Machine-learning estimates, not calculations

We ran ML-r²SCAN+rVV10 on the MgPd(100) [Pm-3m]/Ti5Si4(001) [P4_12_12] interface and found that its work of separation is 3.71 J/m². When the MoO2(100) [P2_1/c]/LaTaO4(001) [P2_1/c] interface is calculated with ML-r²SCAN+rVV10 (remark: this method failed a lab check: work of separation), the work of separation is 1.1 J/m². We ran ML-r²SCAN+rVV10 on the Cu2ZnSiTe4(001) [I-42m]/TmNiSb(100) [F-43m] interface and found that its work of separation is 1.6 J/m². We ran ML-r²SCAN+rVV10 on the MoSi2(001) [I4/mmm]/V(110) [Im-3m] interface and found that its work of separation is 4.71 J/m².